Neural-network predictions.

With ML-r²SCAN shifted to the HSE06 gap, we obtain for C4 Hg1 Mn1 N4 Se4 in I-4 a threshold energy for direct absorption of 1 per micrometer of 3.5 eV. Calculations on O9 P3 Sc1 in P2<sub>1</sub>/m with ML-r²SCAN shifted to the HSE06 gap yield a threshold energy for direct absorption of 1 per micrometer of 7.4 eV. Calculations on In1 S3 Si1 in C2/m with ML-r²SCAN+rVV10 shifted to the HSE06 gap yield a threshold energy for direct absorption of 1 per micrometer of 2.6 eV. With ML-r²SCAN+rVV10 shifted to the HSE06 gap, we obtain for CdGe6Te7 in R3m a threshold energy for direct absorption of 1 per micrometer of 1.1 eV.